Machine-learning estimates, not calculations

- film of HoRh(110) [Pm-3m] on Si(111) [Fd-3m]: estimated r2SCAN+rVV10 (remark: this method failed a lab check: work of separation) interface separation energy 3.1 J/m²
- film of MnPt(101) [P4/mmm] on CaSnO$_{3}$(01-12) [R-3]: estimated r2SCAN+rVV10 (remark: this method failed a lab check: work of separation) interface separation energy 1.5 J/m²
- Pd(111) deposited on TiSi$_{2}$(001) (C54 structure): estimated r2SCAN+rVV10 (remark: this method has passed no lab check, and failed one on pairs that react) work of interfacial separation per unit area 4.3 J/m²
- Pm-3m TbHg(111) on P63mc AlN(10-10): estimated r2SCAN+rVV10 (remark: this method failed a lab check: work of separation) interface separation energy 2.2 J/m²